crystal  space group  functional  E_f [eV per atom]
Cr₃Al₆GeSb₂O₂₃  Pbca, no. 61  ML-r2SCAN  -2.45